# Learned estimates of DFT results for real and hypothetical materials (not calculations)

Sc<sub>3</sub>In/InAlAs<sub>2</sub>(001) contact by ML-DFT (r2SCAN) → interface energy -1.19 J/m²
IrSn<sub>2</sub>/InP(001) contact by ML-DFT (r2SCAN) → interface energy 0.91 J/m²
LaNi<sub>3</sub>/c-BN(110) contact by ML-DFT (r2SCAN) → interface energy 2.91 J/m²
Nb3Rh on InAlP2(001) by ML-DFT (r2SCAN) → interface energy 0.08 J/m²
Ni<sub>2</sub>In<sub>3</sub>/Si(001) contact by ML-DFT (r2SCAN) → interface energy 0.75 J/m²
Er<sub>5</sub>Si<sub>3</sub>/Si(111) contact, with interfacial O by ML-DFT (r2SCAN) → interface energy -1.27 J/m²
PdSn/CdTe(001) contact by ML-DFT (r2SCAN) → interface energy 0.75 J/m²
TaC on InAlP2(001) by ML-DFT (r2SCAN) → interface energy 1.00 J/m²
MoSi<sub>2</sub>/F-terminated diamond(111) contact by ML-DFT (r2SCAN) → interface energy -3.36 J/m²
Ni<sub>2</sub>In/CdTe(001) contact by ML-DFT (r2SCAN) → interface energy 0.39 J/m²
Ti<sub>2</sub>Pd/AlGaAs<sub>2</sub>(001) contact by ML-DFT (r2SCAN) → interface energy 0.29 J/m²
MgB2 on Si(001) by ML-DFT (r2SCAN) → interface energy 1.06 J/m²
Ca/InAlP<sub>2</sub>(110) contact by ML-DFT (r2SCAN) → interface energy -2.64 J/m²
RhIn/β-Ga<sub>2</sub>O<sub>3</sub>(100) contact by ML-DFT (r2SCAN) → interface energy 1.13 J/m²
ErS/CdSe(0001) contact by ML-DFT (r2SCAN) → interface energy -0.75 J/m²
Hf<sub>5</sub>Ge<sub>3</sub>/4H-SiC(000-1) contact by ML-DFT (r2SCAN) → interface energy 1.80 J/m²
VGe<sub>2</sub>/GaP(001) contact by ML-DFT (r2SCAN) → interface energy 1.08 J/m²
CuGa<sub>2</sub>/Si(001) contact by ML-DFT (r2SCAN) → interface energy 0.85 J/m²
Y<sub>5</sub>Ge<sub>3</sub>/AlGaAs<sub>2</sub>(110) contact by ML-DFT (r2SCAN) → interface energy -0.64 J/m²
Tb/4H-SiC(0001) contact by ML-DFT (r2SCAN) → interface energy 0.70 J/m²
Pt<sub>5</sub>Ga<sub>3</sub>/ZnO(10-10) contact by ML-DFT (r2SCAN) → interface energy 0.85 J/m²
ScAs/Si(001) contact, with interfacial Zr by ML-DFT (r2SCAN) → interface energy 0.97 J/m²
NbRh3 on 4H-SiC(000-1) by ML-DFT (r2SCAN) → interface energy 0.79 J/m²
ZrRu<sub>2</sub>/InAs(110) contact by ML-DFT (r2SCAN) → interface energy 0.43 J/m²